Machine-learning estimates, not calculations

ML-HSE06 predicts that W on Hf's site next to interstitial Li in monoclinic HfO2 (P21/c) has a charge-conserving binding energy for W_Hf(-3) + Li_i(0) → W_Hf–Li_i(-3) of 1.21 eV. ML-HSE06 predicts that an arsenic atom occupying a silicon site beside arsenic at a carbon site in 4H-SiC (P63mc) has a binding energy associated with As_C(+1) + As_Si(+1) + 2 e⁻ → As_C–As_Si(0) of 0.47 eV. estimated HSE06 predicts that O on As's site next to interstitial Ni in zinc-blende GaAs has a binding energy (positive if they attract) (O_As(+1) + Ni_i(0) → O_As–Ni_i(+1)) of 0.5 eV. ML-predicted HSE06 gives Be on Zr's site next to P on O's site in monoclinic ZrO2 a binding energy for Be_Zr(0) + P_O(+7) → Be_Zr–P_O(+7) of 3.87 eV. estimated HSE06 predicts that a Te_O substitution next to interstitial lithium in θ-Al2O3 has a binding energy for E_F pinned at the conduction band's bottom of 0.96 eV. ML-estimated HSE06 predicts that Be on Zr's site next to Hf on Zr's site in HfZrO4 (Pc) (an ordered alloy) has a fixed-charge binding energy for Be_Zr(-1) + Hf_Zr(0) → Be_Zr–Hf_Zr(-1) of 0.19 eV. surrogate HSE06 predicts that a nearest-neighbor pair of a F interstitial and Se in place of one O atom in quartz (SiO2) (P3221) has a binding energy of the pair in charge state +2 of 2.69 eV. surrogate HSE06 gives the Li_Ga-Sn_Ga pair in wurtzite GaN (P63mc) a neutral binding energy of 3.23 eV. ML-predicted HSE06 gives the C_Y-F_i pair in bixbyite Y2O3 a binding energy of the complex formed via C_Y(+1) + F_i(-1) → C_Y–F_i(0) of 1.07 eV. ML-HSE06 gives Mg at a Si site paired with an O interstitial in silicon an energy gain upon Mg_Si(-2) + O_i(0) → Mg_Si–O_i(-2) of 0.11 eV. estimated HSE06 gives the B_Zn-Na_Zn pair in wurtzite ZnO a binding energy for all-neutral constituents of 3.32 eV. ML-predicted HSE06 predicts that a nearest-neighbor pair of the N vacancy and a Br atom occupying a N site in wurtzite AlN has a binding energy for Br_N(0) + v_N(-2) → Br_N–v_N(-2) of 1.69 eV.